Estimates, from a fitted model

# ML-estimated highest phonon frequency [cm⁻¹]; ML-estimated melting point T_m [K]
BiTlIBr7: 210 513
NaH8NO7: 3400 410
Ba2LiIO6: 700 1566
MnH4: 2100 708
RuTiO4: 760 1699
GeV4O8: 770 1955
NiFe2S4: 380 1210
Te0.95Si0.05SeO4: 870 810
Lu2Sn2S7: 360 1378
FeCrCe6Ca2O15: 680 2130
Ba2H7O8V: 3000 824
AuC2Cu: 1500 1117
BiCdK: 140 796
GaLaTeSe2: 260 1299
Cs2Be3SiF12: 920 768
Ag3Be2Na2K15Sb8: 440 924